Predictions of a model fitted to DFT:

Q: What does ML-DFT-r2SCAN give for tetragonal ordered Zr0.75Ti0.25O2 (I-42m)?
A: The energy separation between the two highest valence bands is 0.031 eV.

Q: What does ML-DFT-r2SCAN give for SrCuScTe2S (Cmcm)?
A: The energy separation between the two highest valence bands is 0.041 eV.

Q: What does ML-DFT-r2SCAN give for monoclinic Lu(ClO3)3 (P21/c)?
A: The energy separation between the two highest valence bands is 0.000 eV.

Q: What does ML-DFT-r2SCAN give for orthorhombic LiBi3O4Br2 (Amm2)?
A: The energy separation between the two highest valence bands is 0.189 eV.

Task: estimate the ML-DFT-r2SCAN result for orthorhombic Li2Si2O5 (Imm2).
Answer: energy separation between the two highest valence bands 0.253 eV

Q: What does ML-r2SCAN+rVV10 give for tetragonal MgAl2SnAs4 (I-42m)?
A: The energy separation between the two highest valence bands is 0.000 eV.

Task: estimate the ML-r2SCAN+rVV10 result for monoclinic Fe6H16Br2N2 (P21/c).
Answer: energy separation between the two highest valence bands 0.000 eV

Q: What does ML-r2SCAN+rVV10 give for monoclinic Tl2B2O4(OH)4 (P21/c)?
A: The energy separation between the two highest valence bands is 0.004 eV.